Surrogate-model predictions

Within ML-r²SCAN, Al2Ge3Ru in Pm, No. 6 is found to have a product of resistivity and electron mean free path along the most favourable axis of 17.0 ×10⁻¹⁶ Ω m².